| formula | symmetry | case | method | remark | result |
|---|---|---|---|---|---|
| ScAuFe2 | Cmcm, #63 | (021) surface | ML-r²SCAN+rVV10 | - | surface energy γ 1.87 J/m2 |
| SrIn2Se4 | Fddd | V on In's site | ML-DFT-HSE06 | further charges may be stable | acceptor ionization energy (0/-1) 2.11 eV |
| Sc6Nb4ZnHC8 | P4mm | - | ML-DFT-r2SCAN | - | electron-phonon resistivity at 300 K 53 μΩ·cm |
| Pr2ZrW2O11 | P2_1/c, #14 | - | ML-r²SCAN+rVV10 | - | enthalpy of formation -3.16 eV per atom |
| Cu5As2U | Pbam, #55 | (041) surface | ML-DFT (LDA) | - | work function φ 4.45 eV |
| SrAg2P4O12 | P2_1/c, #14 | - | ML-DFT-r2SCAN | without LO-TO splitting | top zone-centre optical mode 1284 cm-1 |
| RbCu3Al4O8 | R-3m, #166 | - | ML-r²SCAN+U and HSE06 | - | electronic contribution to the dielectric constant 4.05 |
| Ti2GaN (0001) deposited on trigonal SiO2 (10-10) | - | - | ML-r²SCAN+rVV10 with HSE06 band edges | this method failed a lab check | Φ_Bn 2.54 eV |
| Mg21Ti9TcO41 | P3, #143 | - | ML-DFT-r2SCAN | - | high-frequency dielectric constant ε_∞ (r2SCAN) 4.02 |
| MnIrB3 | Cmcm, #63 | (131) surface | ML-DFT-r2SCAN | - | work function φ 4.99 eV |
| Ba3HfO5 | I4cm, #108 | - | ML-r²SCAN+rVV10, averaged at 300 K | - | average effective mass of holes 1.81 m_e |
| Li2Ba6Cu4Te5 | C2, #5 | (101) surface | ML-r²SCAN+rVV10 | - | surface energy γ 0.52 J/m2 |
| Sm3ScCoAs2O12 | C2/c, #15 | - | ML-r²SCAN+U and HSE06 | - | static k value 16.9 |
| HfSi2 in contact with α-Ga2O3 (0001) | - | - | ML-DFT-r2SCAN | - | interface energy per unit area -3.15 J/m2 |
| (CNTe3Br)(AsF6) | P-1, #2 | - | ML-r²SCAN+rVV10 | - | valence-band hole effective mass 2.05 m_e |
| Ga3SbAs2Ir6S18 | Cmm2, #35 | vacancy on the Ga sublattice | ML-DD-RSH-CAM | further charges may be stable | acceptor ionization energy (0/-1) 0.32 eV |